Values estimated by a neural network for known or invented materials (not calculations):

Ag4In (space group Pnma); ML-r2SCAN, quasi-harmonic to first order; r2SCAN-calculated average linear thermal expansivity at T = 300 K 22.4 10⁻⁶/K
ScVC$_{2}$ (space group #166); ML-r2SCAN, quasi-harmonic to first order; r2SCAN-calculated average linear thermal expansivity at T = 300 K 8.0 10⁻⁶/K
Cu$_{3}$GaAl$_{8}$O$_{15}$ (space group #1); ML-r2SCAN, quasi-harmonic to first order; r2SCAN-calculated average linear thermal expansivity at T = 300 K 6.0 10⁻⁶/K
Hf$_{6}$VSi$_{6}$Mo$_{2}$ (space group #38); ML-r2SCAN, quasi-harmonic to first order; r2SCAN-calculated average linear thermal expansivity at T = 300 K 7.0 10⁻⁶/K